| Formula | Symmetry | Theory | Stiffness matrix element C44 [GPa] |
|---|---|---|---|
| EuRuC4 | Pbam | ML-r²SCAN | 64.3 |
| Al13Ti | C2/m, no. 12 | ML-r²SCAN | 38.7 |
| Co2PbP2S8 | I41cd, no. 110 | ML-r2SCAN+U | 19.7 |
| Pt4PdZr5 | P4/mmm, no. 123 | ML-r²SCAN | 55.2 |
| Y3Mg3RhPd2 | P-62m | ML-r²SCAN | 30.5 |
| TeRhPtGa | I-4m2 | ML-r²SCAN | 29.8 |
| Rh2SrBaSb2 | P-3m1, no. 164 | ML-r2SCAN+rVV10 | 23.7 |
| ZnPt3Ta2 | P4/mmm, no. 123 | ML-r²SCAN | 131.2 |
| Pd9Co4In7Y2 | Pmm2, no. 25 | ML-r²SCAN | 43.7 |
| SnAl6Mg2 | P-1, no. 2 | ML-r²SCAN | 25.5 |
| Ca3InP3 | Cmce | ML-r²SCAN | 24.7 |
| Ca4GdAl10Rh2Au6 | P4mm | ML-r²SCAN | 38.7 |
| GeS2 | Pm-3m, no. 221 | ML-r2SCAN+rVV10 | 20.0 |
| Pb2Ag3Pa2LiBr16 | P-1, no. 2 | ML-r2SCAN+rVV10 | 9.7 |
| Sr32O31 | P2/m, no. 10 | ML-r²SCAN | 54.7 |
| AlGa6La2 | P-1, no. 2 | ML-r²SCAN | 54.2 |